ML estimates for real and hypothetical materials (not first-principles results)

We ran ML-r²SCAN on orthorhombic Ta2Fe2MoWO14 (space group #30) (at 300 K) and found that its lattice component of thermal conductivity (κ_l) is 2.64 W/m-K.

When Zn4OSe2S (space group I-42m) (at 300 K) is calculated with ML-r²SCAN, the lattice component of thermal conductivity (κ_l) is 11.8 W/m-K.

When monoclinic Sr5CdO6 (space group #12) (at 300 K) is calculated with ML-r²SCAN, the lattice component of thermal conductivity (κ_l) is 3.03 W/m-K.

When cubic Sr2Sb2O7 (space group #227) (at 300 K) is calculated with ML-r²SCAN, the lattice component of thermal conductivity (κ_l) is 8.9 W/m-K.

We ran ML-r2SCAN+rVV10 on Ga3AlSe4 (space group P63mc) (at 300 K) and found that its lattice component of thermal conductivity (κ_l) is 16.6 W/m-K.

When orthorhombic RuVO3 (space group #63) (at 300 K) is calculated with ML-r2SCAN+U, the lattice component of thermal conductivity (κ_l) is 24.8 W/m-K.

When tetragonal AgGaTe2 (space group #115) (at 300 K) is calculated with ML-r2SCAN+rVV10, the lattice component of thermal conductivity (κ_l) is 2.13 W/m-K.

We ran ML-r²SCAN on rhombohedral Y6TeO12 (space group #148) (at 300 K) and found that its lattice component of thermal conductivity (κ_l) is 6.8 W/m-K.

We ran ML-r²SCAN on Cs2PtN2 (space group P-3m1) (at 300 K) and found that its lattice component of thermal conductivity (κ_l) is 3.58 W/m-K.

When orthorhombic Cr2GeO4 (space group #55) (at 300 K) is calculated with ML-r2SCAN+U, the lattice component of thermal conductivity (κ_l) is 12.5 W/m-K.

When monoclinic BaSrCa8Se5S5 (space group #9) (at 300 K) is calculated with ML-r2SCAN+rVV10, the lattice component of thermal conductivity (κ_l) is 3.8 W/m-K.

When rhombohedral Au3PS3 (space group #161) (at 300 K) is calculated with ML-r²SCAN, the lattice component of thermal conductivity (κ_l) is 0.94 W/m-K.

We ran ML-r2SCAN+rVV10 on trigonal K3BaSiBP4 (space group #164) (at 300 K) and found that its lattice component of thermal conductivity (κ_l) is 1.12 W/m-K.

We ran ML-r2SCAN+U on triclinic CuNi2Mo3F15 (space group #2) (at 300 K) and found that its lattice component of thermal conductivity (κ_l) is 2.99 W/m-K.

When monoclinic LiGa2TaN4 (space group #7) (at 300 K) is calculated with ML-r²SCAN, the lattice component of thermal conductivity (κ_l) is 40 W/m-K.

We ran ML-r²SCAN on CuScGeS4 (space group I-4) (at 300 K) and found that its lattice component of thermal conductivity (κ_l) is 3.02 W/m-K.